{"formula": "trigonal Ba10Sb2As5P2", "sg": "P3m1", "xc": "ML-r2SCAN+rVV10 shifted to the HSE06 gap", "real part of the complex refractive index at 589 nm": 3.35}
{"formula": "orthorhombic RbSrRhF6", "sg": "Imma", "xc": "ML-r2SCAN shifted to the HSE06 gap", "real part of the complex refractive index at 589 nm": 1.58}
{"formula": "C14H21ClO", "sg": "P21", "xc": "ML-r2SCAN+rVV10 shifted to the HSE06 gap", "real part of the complex refractive index at 589 nm": 1.67}
{"formula": "orthorhombic FeAs8H32C7O12", "sg": "Cmm2", "xc": "ML-r2SCAN+rVV10 shifted to the HSE06 gap", "real part of the complex refractive index at 589 nm": 1.76}
{"formula": "V4GeMoSe6O6", "sg": "R3", "xc": "ML-r2SCAN+U shifted to the HSE06 gap", "real part of the complex refractive index at 589 nm": 3.35}
{"formula": "Ta2Pt3S8", "sg": "Pbam", "xc": "ML-r2SCAN shifted to the HSE06 gap", "real part of the complex refractive index at 589 nm": 3.68}
{"formula": "monoclinic Na2La2B2WO10", "sg": "P21/c", "xc": "ML-r2SCAN shifted to the HSE06 gap", "real part of the complex refractive index at 589 nm": 1.90}
{"formula": "orthorhombic Rb5AgO2(SnO3)", "sg": "Pmm2", "xc": "ML-r2SCAN+rVV10 shifted to the HSE06 gap", "real part of the complex refractive index at 589 nm": 1.81}